| Formula | Symmetry | Method | Rigidity modulus [GPa] |
|---|---|---|---|
| CsBaGaSnTe4 | #1 | ML-r2SCAN+rVV10 | 8.0 |
| Sc2Zr2Pt3O | #166 | ML-DFT (r2SCAN) | 48.8 |
| Ca4Ga2Zn3 | #12 | ML-DFT (r2SCAN) | 25.6 |
| Ta8Ti4MnW6Au3 | #160 | ML-DFT (r2SCAN) | 88 |
| Cr32Ni3Al | #99 | ML-DFT (r2SCAN) | 105 |
| Cs2SrPu2O7 | #139 | ML-DFT (r2SCAN) | 36.8 |
| InSc(BO3)2 | #155 | ML-DFT (r2SCAN) | 74 |
| Y2Zn2Si | #12 | ML-DFT (r2SCAN) | 51 |
| Ga3BO6 | #148 | ML-DFT (r2SCAN) | 107 |
| Ti2AuIn | #123 | ML-DFT (r2SCAN) | 60 |
| La2Pd2Si | Fdd2 | ML-DFT (r2SCAN) | 24.8 |
| La5Ni2Bi | I4/mcm | ML-DFT (r2SCAN) | 12.8 |
| BaTi2ZnO6 | #166 | ML-DFT (r2SCAN) | 60 |
| Ba2ZnFe3BiSb14 | #11 | ML-r2SCAN+rVV10 | 32.4 |
| La5Si4Ir6Rh21S | #65 | ML-DFT (r2SCAN) | 85 |
| CrVF8 | P1 | ML-r2SCAN+U | 22.4 |
| BaMgInAl2 | #44 | ML-DFT (r2SCAN) | 34.5 |
| Y2Ni2Ge2O | I4/mmm | ML-DFT (r2SCAN) | 59 |
| Ti9Mn2Se20 | C2/m | ML-DFT (r2SCAN) | 23.4 |
| Ti2BiSi4 | Cmcm | ML-DFT-PBEsol | 74 |
| Al2Pd6Pt2Se | #12 | ML-r2SCAN+D4 | 43.4 |
| SnAsSe2Br | Pnma | ML-r2SCAN+rVV10 | 13.0 |
| NbGe3 | #87 | ML-DFT (r2SCAN) | 78 |
| FeNi2F8 | C2/m | ML-r2SCAN+U | 36.4 |
| HfCu6Zn2Ga4 | Immm | ML-DFT (r2SCAN) | 63 |
| Na16Cu2Hg3Te10 | #6 | ML-r2SCAN+rVV10 | 11.6 |
| Ga48Si7Ag3H21Pd | P4mm | ML-DFT (r2SCAN) | 28.6 |
| Sr2ZnPuO5 | #36 | ML-DFT (r2SCAN) | 45.9 |
| Sm6Zn2CdNi2SnO18 | #4 | ML-r2SCAN+U | 68 |
| BaY2Al4Se6S4 | Cmcm | ML-r2SCAN+rVV10 | 22.7 |
| Li8FeCo7Pb7O30 | #74 | ML-r2SCAN+rVV10 | 60 |
| BeZn3BRhO7 | Pmn21 | ML-DFT (r2SCAN) | 74 |